# Properties predicted by machine learning for possibly hypothetical materials (not calculations)

With ML-r2SCAN+U, we obtain for CaZn₂VO₈ (space group Cmmm) a G-modulus of 43.4 GPa.
Calculations on MgSiCN (space group P63mc) with ML-r2SCAN+rVV10 yield a G-modulus of 103 GPa.
With ML-r2SCAN+rVV10, we obtain for MgHgS₂ (space group P3̄m1) a G-modulus of 14.1 GPa.
With ML-r2SCAN, we obtain for Rh₂Ni₂S (space group R3̄m) a G-modulus of 73 GPa.
With ML-r2SCAN, we obtain for Zr2TaBS4 (space group P3) a G-modulus of 72 GPa.
Calculations on La₁₀Tc₃Ge₂O₂₅ (space group I4/m) with ML-r2SCAN yield a G-modulus of 65 GPa.
Calculations on K3Li3Te2H2O8 (space group P21/m) with ML-r2SCAN+rVV10 yield a G-modulus of 19.0 GPa.
Calculations on LuCr₂Si₄O₈ (space group Fm3̄m) with ML-r2SCAN+U yield a G-modulus of 65 GPa.
Calculations on PdCu (space group Pmmn) with ML-r2SCAN yield a G-modulus of 51 GPa.
Calculations on Pd₆CuSi₂ (space group Fmmm) with ML-r2SCAN yield a G-modulus of 49 GPa.
Calculations on Ca4PdPt5 (space group P4/mmm) with ML-r2SCAN yield a G-modulus of 36.6 GPa.
With ML-r2SCAN, we obtain for Sn₃Ga₂O (space group P4/mbm) a G-modulus of 18.5 GPa.